Estimated by a model fitted to DFT

According to surrogate r2SCAN+rVV10, MoN(11-20) on top of RhTe(10-10) has a work of separation of 1.56 J/m².
According to surrogate r2SCAN+rVV10, Na2S(111) on top of InS(010) has a work of separation of 0.39 J/m².
At the surrogate r2SCAN+rVV10 level, YbPd(111) on top of PtGe2(110) shows a work of separation of 2.77 J/m².
According to surrogate r2SCAN+rVV10, CaSnF6(01-12) on top of cubic CdSe(110) has a work of separation of 0.46 J/m².
At the surrogate r2SCAN+rVV10 level, tetragonal BaTiO3(100) on top of AlP(110) shows a work of separation of 1.08 J/m².
According to surrogate r2SCAN+rVV10, Fm-3m CoSi2(110) on Pnnm CrB4(101) has a work of separation of 3.28 J/m².
At the surrogate r2SCAN+rVV10 level, TiSe(10-10) on top of SrMg2As2(10-11) (remark: this method failed a lab check: work of separation) shows a work of separation of 0.37 J/m².
According to surrogate r2SCAN+rVV10, Ta2Te3(20-1) on top of PtTe(0001) has a work of separation of 0.35 J/m².
According to surrogate r2SCAN+rVV10, C2/m As2Te3(201) on Fm-3m MgS(100) has a work of separation of 0.26 J/m².
According to surrogate r2SCAN+rVV10, CoGe2(110) on top of hexagonal NbN(10-12) has a work of separation of 4.12 J/m².
According to surrogate r2SCAN+rVV10, Ir2P(110) on top of HfGe2(021) has a work of separation of 2.76 J/m².
At the surrogate r2SCAN+rVV10 level, Pnma IrGe(011) on F-43m CdSe(110) (remark: this method failed a lab check: work of separation) shows a work of separation of 1.06 J/m².